Output of a DFT surrogate for materials that may not exist (not simulated directly).

Ge2MoO3F4 (Cc), (110) surface by ML-r2SCAN -> surface energy γ 0.20 J m⁻²